* HfSnCoO5 [P31], Sn on Co's site, in the growth that favours it most: ML-r²SCAN with HSE06 band edges (remark: further charges may be stable) ΔHf (EF = E_VBM + Eg/2) 0.66 eV
* a-As32In29Se39: ML-r²SCAN+rVV10 (remark: a learned potential made the glass) mass density ρm 5.41 g/cc
* trigonal Ba3In2WO9 [#164]: ML-r2SCAN shear modulus of elasticity 77 GPa
* InGaZnO4(11-20) (R3m) on an AlP(100) (F-43m) substrate: ML-r²SCAN+rVV10 (remark: this method failed a lab check) interfacial work of separation 2.10 J m⁻²